Calculated results with some random noise added

approximate HSE06 hybrid DFT predicts that a Cl_O-Zr_Al pair in alpha-aluminum oxide (remark: Cl_O–Zr_Al(-2) has rearranged away from the named sites; the host may rearrange around Cl_O–Zr_Al(-2); some electrons of Cl_O–Zr_Al(-3) may be the host's own) has a trap level Et − Ev (2−/3−) of 8.68 eV.
approximate HSE06 hybrid DFT predicts that a Ga_Al-N_i pair in aluminum nitride has a trap level Et − Ev (2+/+) of 0.13 eV.
approximate HSE06 hybrid DFT gives a B_Mg-B_Mg pair in magnesia an acceptor ionization energy (0/−) of 6.13 eV.
approximate HSE06 hybrid DFT predicts that a Ti_Ga center in beta-gallium(III) oxide (space group No. 12) has a trap level Et − Ev (+/0) of 3.28 eV.
approximate HSE06 hybrid DFT gives a Ge_Si-Mg_Si pair in 4H-silicon carbide (space group No. 186) an acceptor ionization energy (0/−) of 0.6 eV.
approximate HSE06 hybrid DFT gives a F_O-V_Si pair in sinoite (disilicon dinitride oxide) (remark: the host may rearrange around F_O–v_Si(0)) an acceptor ionization energy (0/−) of 2.4 eV.
approximate HSE06 hybrid DFT predicts that an Ag_Zn-Na_Zn pair in cubic zinc sulphide has a trap level Et − Ev (−/2−) of 0.91 eV.
approximate HSE06 hybrid DFT gives a Mg_Zr-Y_Zr pair in monoclinic zirconium dioxide (space group No. 14) (remark: the host may rearrange around Mg_Zr–Y_Zr(+2); the host may rearrange around Mg_Zr–Y_Zr(+1)) a trap level Et − Ev (2+/+) of 0.01 eV.